Surrogate-model predictions

Within ML-HSE06, a nearest-neighbor pair of a P atom occupying a Si site and Br replacing an O atom in alpha-quartz SiO2 (remark: shallow levels aren't counted) is found to have a ε(0/-2) referenced to the valence band edge of 7.07 eV.